These calculated values have been blurred a little, so none is exact.

For a system consisting of Ga on Si's site next to Se on Si's site in diamond cubic Si (Fd-3m), the approximate r2SCAN ΔE relative to the closest pair (lowest found, q = +1, d = 5.45 Å) is 1.02 eV.
For the S_N-O_N complex in wurtzite gallium(III) nitride, the ΔE relative to the closest pair (lowest found, q = +2, d = 4.5 Å) at the approximate r2SCAN level of theory is -0.3 eV.
The approximate r2SCAN data give the ΔE relative to the closest pair (lowest found, q = -3, d = 4.47 Å) for the La_Zr-C_O complex in monoclinic zirconium oxide as -0.47 eV.
For C on O's site next to Y on Zr's site in monoclinic ZrO2 (P21/c), the ΔE relative to the closest pair (lowest found, q = -3, d = 4.47 Å) at the approximate r2SCAN level of theory is about -0.6 eV.
